{"formula": "MgZn2WO6", "sg": "Ia-3", "xc": "ML-r2SCANh", "low-frequency dielectric constant": 27}
{"formula": "LaSiO3F", "sg": "P-62c, #190", "xc": "ML-PBE0", "low-frequency dielectric constant": 13}
{"formula": "SiH", "sg": "P-3m1, #164", "xc": "ML-r2SCAN and r2SCAN+rVV10", "low-frequency dielectric constant": 6.4}
{"formula": "Y3Mg2Al5V4O20", "sg": "P-1, #2", "xc": "ML-r2SCAN+U", "low-frequency dielectric constant": 16}